Properties predicted by machine learning for real and hypothetical materials:

| crystal | space group | case | functional | result |
|---|---|---|---|---|
| YCuAu | P-6m2 | (10-11) surface | ML-DFT (r2SCAN) | r2SCAN-calculated sulfur adsorption energy ΔE_S -2.68 eV |
| Nb4ReC4 | C2/m | (31-2) surface | ML-DFT (r2SCAN) | r2SCAN-calculated fluorine adsorption energy ΔE_F -1.47 eV |
| tetragonal Ag2 Cd1 Ge1 Se4 | No. 82 | (001)-oriented surface | ML-RPBE | DFT (RPBE) adsorption energy for S* 0.78 eV |
| rhombohedral Mn1 Nb4 S4 | No. 166 | (01-15)-oriented surface | ML-RPBE | DFT (RPBE) adsorption energy for H* -0.38 eV |
| cubic barium nickel tungstate (Ba2NiWO6) | No. 225 | (110)-oriented surface | ML-DFT (r2SCAN) | r2SCAN-calculated chlorine adsorption energy ΔE_Cl -0.65 eV |
| La7Zn3N2 | Cmmm | (010) surface | an ML model of the study of adsorption in HSE06 (starting from r2SCAN's structures) | DFT-HSE06 adsorption energy of atomic oxygen -2.40 eV |
| tetragonal C1 Ni2 Ru1 Zn1 | No. 123 | (112)-oriented surface | ML-RPBE | DFT (RPBE) adsorption energy for H* -0.59 eV |
| tetragonal Al3 Au1 Cr26 | No. 99 | (001)-oriented surface | an ML model of the study of adsorption in HSE06 (starting from r2SCAN's structures) | DFT-HSE06 adsorption energy of atomic hydrogen -0.42 eV |
| orthorhombic Co1 Ni1 Zr1 | No. 74 | (110)-oriented surface | ML-RPBE | DFT (RPBE) adsorption energy for H* -0.81 eV |
| orthorhombic Au3 Ge3 K1 | No. 59 | (001)-oriented surface | an ML model of the study of adsorption in HSE06+D4 (starting from r2SCAN's structures) | E_ads(H) from HSE06+D4 -0.15 eV |
| monoclinic Cd1 Mg2 Te3 | No. 9 | (010)-oriented surface | an ML model of the study of adsorption in HSE06 (starting from r2SCAN's structures) | ΔE_ads(CO) at the HSE06 level -0.39 eV |
| LaMg2Pt3 | P6/mmm | (10-10) surface | an ML model of the study of adsorption in HSE06 (starting from r2SCAN's structures) | DFT-HSE06 adsorption energy of atomic nitrogen -0.66 eV |
| orthorhombic Cu1 O4 Si1 | No. 63 | (010)-oriented surface | ML-RPBE | DFT (RPBE) adsorption energy for O* 3.64 eV |
| Zn3Ge3N4 | F-43c | (110) surface | ML-RPBE | DFT (RPBE) adsorption energy for O* 0.42 eV |
| tetragonal Ga2 Ti1 Zn1 | No. 123 | (111)-oriented surface | ML-RPBE | DFT (RPBE) adsorption energy for H* -0.18 eV |
| PtAl | Pnma | (011) surface | ML-RPBE | DFT (RPBE) adsorption energy for H* -0.22 eV |